Machine-learning estimates, not calculations

At the estimated r²SCAN+rVV10 level, a NbIr(101)/trigonal SiO₂(011̄1) junction (remark: this method failed a lab check: work of separation) shows a work of separation (WoS) of 2.23 J m⁻². According to estimated r²SCAN+rVV10, an Ir₃Ge₇(100)/Co₂Al₉(001) junction has a work of separation (WoS) of 2.63 J m⁻². According to estimated r²SCAN+rVV10, NiAl(110) on BaO-ended BaSnO3(001) (cubic perovskite structure) (remark: this method failed a lab check: a work of adhesion's change between two substrates) has an interfacial cleavage energy of 0.93 J m⁻². According to estimated r²SCAN+rVV10, Al(111)/Hf-ended SrHfO₃(101) (orthorhombic perovskite structure) (remark: this method failed a lab check: a work of adhesion's change between two substrates) has an interfacial cleavage energy of 1.31 J m⁻². According to estimated r²SCAN+rVV10, P63/mmc Ti2AlC(0001) on Fm-3m InTe(111) has a work of separation (WoS) of 2.79 J m⁻². According to estimated r²SCAN+rVV10, a MoSi₂(001)/Bi(0001) junction has a work of separation (WoS) of 0.79 J m⁻². At the estimated r²SCAN+rVV10 level, a ThRh₃(100)/NiO(100) junction (remark: this method failed a lab check: work of separation) shows a work of separation (WoS) of 2.23 J m⁻². At the estimated r²SCAN+rVV10 level, a Pd(100)/Pd₃Sn(100) junction shows a work of separation (WoS) of 4.06 J m⁻². According to estimated r²SCAN+rVV10, a ThTe(100)/NdTe(100) junction has a work of separation (WoS) of 1.58 J m⁻². According to estimated r²SCAN+rVV10, Cmcm VB(001) on P63/mmc AuSn(10-10) has a work of separation (WoS) of 2.34 J m⁻². At the estimated r²SCAN+rVV10 level, a Pd(111)/LaSe(100) junction shows a work of separation (WoS) of 3.01 J m⁻². According to estimated r²SCAN+rVV10, Pnma PrScO3(001) on P42/mnm SnO2(100) has a work of separation (WoS) of 2.22 J m⁻². At the estimated r²SCAN+rVV10 level, CuPd(110)/PdSi(011) (MnP structure) (remark: this method has passed no lab check, and failed one on pairs that react) shows an interfacial cleavage energy of 3.19 J m⁻². At the estimated r²SCAN+rVV10 level, Cu₃Au(111)/Sc-ended ScB₂(0001) (aluminium diboride structure) (remark: this method has passed no lab check, and failed one on pairs that react) shows an interfacial cleavage energy of 3.43 J m⁻². According to estimated r²SCAN+rVV10, I41/amd YSi2(001) on Pnma SrNbO3(101) has a work of separation (WoS) of 2.32 J m⁻². According to estimated r²SCAN+rVV10, a Mg(101̄1)/YbHg(110) junction has a work of separation (WoS) of 1.64 J m⁻². According to estimated r²SCAN+rVV10, Pm-3n Nb3Te(100) on Pbcn BiVO4(010) (remark: this method failed a lab check: work of separation) has a work of separation (WoS) of 2.49 J m⁻². According to estimated r²SCAN+rVV10, a ScS(100)/TiO₂(100) (P4₂/mnm) junction (remark: this method failed a lab check: work of separation) has a work of separation (WoS) of 1.39 J m⁻². At the estimated r²SCAN+rVV10 level, a ZrSi(010)/SrH₂(001) junction (remark: this method failed a lab check: work of separation) shows a work of separation (WoS) of 0.95 J m⁻². According to estimated r²SCAN+rVV10, a Ba₃As₂O₈(0001)/LiI(100) junction has a work of separation (WoS) of 0.29 J m⁻². According to estimated r²SCAN+rVV10, Pnma SrNbO3(100) on I4/mmm K2HgO2(001) (remark: this method failed a lab check: work of separation) has a work of separation (WoS) of 0.63 J m⁻². According to estimated r²SCAN+rVV10, a TiW(110) [bcc (110)]/TaIrTe₄(001) junction has a work of separation (WoS) of 1.62 J m⁻². According to estimated r²SCAN+rVV10, P63/mmc Lu(0001) on P4/mmm MnGa(001) has a work of separation (WoS) of 3.33 J m⁻². According to estimated r²SCAN+rVV10, a V₅Si₃(110)/ZrN(100) junction has a work of separation (WoS) of 3.63 J m⁻². At the estimated r²SCAN+rVV10 level, a RbAgO(101)/Ba₃MgNb₂O₉(0001) junction shows a work of separation (WoS) of 0.96 J m⁻². At the estimated r²SCAN+rVV10 level, Ni(111) on NaTaO3(001) (orthorhombic perovskite structure) (remark: this method failed a lab check: a work of adhesion's change between two substrates) shows an interfacial cleavage energy of 1.24 J m⁻². At the estimated r²SCAN+rVV10 level, a ThN(111)/Ti₅Si₃(0001) junction shows a work of separation (WoS) of 2.99 J m⁻². At the estimated r²SCAN+rVV10 level, a Ge(111)/AgCuS(100) junction shows a work of separation (WoS) of 1.25 J m⁻². According to estimated r²SCAN+rVV10, R-3c InBO3(10-14) on P63mc CdSe(11-20) has a work of separation (WoS) of 0.38 J m⁻². At the estimated r²SCAN+rVV10 level, Fm-3m Au(100) on Pm-3m HoTl(110) shows a work of separation (WoS) of 2.75 J m⁻². At the estimated r²SCAN+rVV10 level, an AlTi₄N₃(0001)/TaRu(110) junction shows a work of separation (WoS) of 5.3 J m⁻². At the estimated r²SCAN+rVV10 level, Au(111) on ZrSi2(001) (C49 structure) (remark: this method has passed no lab check, and failed one on pairs that react) shows an interfacial cleavage energy of 2.52 J m⁻².